amorphous As53S47 was studied in ML-HSE06 hybrid DFT (remark: a learned potential made the glass), where its predicted gap without tail states equals 2.4 eV.
Within ML-HSE06 hybrid DFT, amorphous Re55Si45 oxynitride with 37% N (remark: a learned potential made the glass) is found to have a predicted gap with tail states of 2.8 eV.
Within ML-r2SCAN meta-GGA, Y0.65Ge0.35O1.675 glass (remark: a learned potential made the glass) is found to have a predicted gap with tail states of 4.0 eV.
TaSiOxNy glass (Ta:Si = 56:44, O:N = 79:21) was studied in ML-r2SCAN meta-GGA (remark: a learned potential made the glass), where its predicted gap with tail states equals 2.7 eV.
Within ML-HSE06 hybrid DFT, Ga0.17Ge0.26Si0.23S0.34 glass (remark: a learned potential made the glass) is found to have a predicted gap without tail states of 2.0 eV.
amorphous Sb56Al44 oxynitride with 39% N was studied in ML-r2SCAN meta-GGA (remark: a learned potential made the glass), where its predicted gap with tail states equals 2.1 eV.
Al0.94Sc0.06O1.5 glass was studied in ML-r2SCAN meta-GGA (remark: a learned potential made the glass), where its predicted gap with tail states equals 4.2 eV.
Within ML-HSE06 hybrid DFT, Si0.6Ca0.22Y0.18O1.69 glass (remark: a learned potential made the glass) is found to have a predicted gap with tail states of 5.7 eV.
Pt0.37Ga0.21Ge0.17Si0.25 glass was studied in ML-r²SCAN+D3 (remark: a learned potential made the glass), where its predicted gap without tail states equals 2.3 eV.
Within ML-HSE06 hybrid DFT, SiYOxNy glass (Si:Y = 96:4, O:N = 92:8) (remark: a learned potential made the glass) is found to have a predicted gap with tail states of 5.2 eV.
amorphous Al77Y23 oxide was studied in ML-r2SCAN meta-GGA (remark: a learned potential made the glass), where its predicted gap with tail states equals 4.2 eV.
Si0.21Te0.67Se0.12 glass was studied in ML-HSE06 hybrid DFT (remark: a learned potential made the glass), where its predicted gap without tail states equals 1.6 eV.